ML-HSE06 + spin-orbit coupling gives In0.1875Ga0.8125P0.8125Sb0.1875/Ge on GaAs(110) (remark: this method failed a lab check) a valence-band edge of the first layer above that of the second layer of -0.63 eV. ML-r2SCAN+rVV10 gives a Ru(0001)/LiYF4(101) (scheelite type) stack (remark: this method failed a lab check) an ideal work of separation of 0.56 J m-2.